In what follows, the ML-estimated average atomic volume of NaPrO<sub>2</sub> is taken as 15.4 Å³/atom.
In what follows, the ML-estimated average atomic volume of CsP3Mo2O12 is taken as 13.6 Å³/atom.
In what follows, the ML-estimated average atomic volume of Rb<sub>3</sub>As<sub>3</sub>Se<sub>10</sub> is taken as 31 Å³/atom.
In what follows, the ML-estimated average atomic volume of CrH8N6S2O4 (P21212) is taken as 11.6 Å³/atom.
In what follows, the ML-estimated average atomic volume of Er<sub>0.74</sub>Ca<sub>0.26</sub>MnO<sub>3</sub> is taken as 11.3 Å³/atom.
In what follows, the ML-estimated average atomic volume of YP<sub>2</sub>Ru<sub>3</sub> is taken as 14.9 Å³/atom.